Estimates for ideal, clean interfaces

When orthorhombic Co2Si(001)/SiO2(101) [I-42d] is calculated with surrogate r2SCAN+rVV10 (remark: this method failed a lab check: work of separation), the work of separation is 2 J/m². When hexagonal WC(10-11)/rutile IrO2(110) is calculated with surrogate r2SCAN+rVV10, the work of separation is 3.67 J/m². We ran surrogate r2SCAN+rVV10 on cubic ThN(100)/tetragonal BiOI(001) (remark: this method failed a lab check: work of separation) and found that its work of separation is 0.99 J/m². When hexagonal WC(10-11)/rhombohedral Sr2NBr(10-14) is calculated with surrogate r2SCAN+rVV10 (remark: this method failed a lab check: work of separation), the work of separation is 2.07 J/m². When Im-3m Fe(111) on P6222 NbGe2(10-10) is calculated with surrogate r2SCAN+rVV10, the work of separation is 3.83 J/m². We ran surrogate r2SCAN+rVV10 on hexagonal C(0001)/bcc Mo(100) and found that its work of separation is 1.91 J/m². When rhombohedral KPrO2(10-14)/orthorhombic Bi2TeO6(010) is calculated with surrogate r2SCAN+rVV10, the work of separation is 1.54 J/m². When rhombohedral HgIn(11-20)/MAX-phase Zr2InN(0001) is calculated with surrogate r2SCAN+rVV10, the work of separation is 2.9 J/m². When cubic YB12(111)/cubic LaCd(111) is calculated with surrogate r2SCAN+rVV10, the work of separation is 3.63 J/m². We ran surrogate r2SCAN+rVV10 on body-centered tetragonal In(101)/cubic LuRh2(110) and found that its work of separation is 3.05 J/m². When cubic ScSe(100)/CsCl-type NdHg(111) is calculated with surrogate r2SCAN+rVV10, the work of separation is 1.15 J/m². We ran surrogate r2SCAN+rVV10 on cubic SnTe(110)/rhombohedral RbTbS2(10-14) and found that its work of separation is 0.4 J/m². We ran surrogate r2SCAN+rVV10 on the HfO2(101) (tetragonal zirconia type)/La(001) interface (remark: this method failed a lab check: a work of adhesion's change between two substrates) and found that its work of separation is 1.4 J/m². When orthorhombic IrSi(010)/hexagonal Tm(10-11) is calculated with surrogate r2SCAN+rVV10, the work of separation is 4.06 J/m². We ran surrogate r2SCAN+rVV10 on antiperovskite Ti3AlN(110)/bcc Na(100) and found that its work of separation is 0.99 J/m². When TiSi2(010) [Fddd]/SnSe(010) [Cmcm] is calculated with surrogate r2SCAN+rVV10 (remark: this method failed a lab check: work of separation), the work of separation is 0.97 J/m². When perovskite YCrO3(110)/trigonal La2O3(0001) is calculated with surrogate r2SCAN+rVV10, the work of separation is 1.51 J/m². We ran surrogate r2SCAN+rVV10 on trigonal Ni2In3(01-11)/rhombohedral NdAlO3(11-20) (remark: this method failed a lab check: work of separation) and found that its work of separation is 0.85 J/m². When orthorhombic Cr3C2(101)/cubic YPt3(110) is calculated with surrogate r2SCAN+rVV10, the work of separation is 4.26 J/m². We ran surrogate r2SCAN+rVV10 on fluorite ThO2(110)/orthorhombic Sr3As4(010) and found that its work of separation is 0.91 J/m². We ran surrogate r2SCAN+rVV10 on hexagonal YB2(11-20)/monoclinic Ba2Bi2O5(10-1) (remark: this method failed a lab check: work of separation) and found that its work of separation is 1.81 J/m². We ran surrogate r2SCAN+rVV10 on cubic CoAl(100)/orthorhombic ScGe(001) and found that its work of separation is 4.45 J/m². When cubic ScPd3(111)/rhombohedral MgTiO3(01-12) is calculated with surrogate r2SCAN+rVV10 (remark: this method failed a lab check: work of separation), the work of separation is 1.76 J/m². When D03 Fe3Al(100)/hexagonal Pt2B(10-10) is calculated with surrogate r2SCAN+rVV10, the work of separation is 4.4 J/m². We ran surrogate r2SCAN+rVV10 on hexagonal Ti(10-11)/bcc Li(110) and found that its work of separation is 1.91 J/m². We ran surrogate r2SCAN+rVV10 on Mg(0001) on CaWO4(001) (scheelite structure) (remark: this method failed a lab check: a work of adhesion's change between two substrates) and found that its work of separation is 0.52 J/m². When the Zr-terminated 211 MAX-type Zr2SnC(0001)/Pb(001) interface is calculated with surrogate r2SCAN+rVV10 (remark: this method has passed no lab check, and failed one on pairs that react), the work of separation is 2.54 J/m². We ran surrogate r2SCAN+rVV10 on hexagonal AlB2(10-12)/α-Pt2Si(101) and found that its work of separation is 2.63 J/m². We ran surrogate r2SCAN+rVV10 on Fm-3m ZrN(100) on Pm-3m Ti3AlC(110) and found that its work of separation is 3.37 J/m². We ran surrogate r2SCAN+rVV10 on Fm-3m K2SnCl6(110) on Pmn21 AgCd2GaS4(100) and found that its work of separation is 0.28 J/m². When the V-terminated cubic perovskite-type SrVO3(001)/Pt(001) interface is calculated with surrogate r2SCAN+rVV10 (remark: this method has passed no lab check, and failed one on pairs that react), the work of separation is 1.67 J/m². We ran surrogate r2SCAN+rVV10 on ε-GaSe(0001)/cubic LaN(100) and found that its work of separation is 0.47 J/m².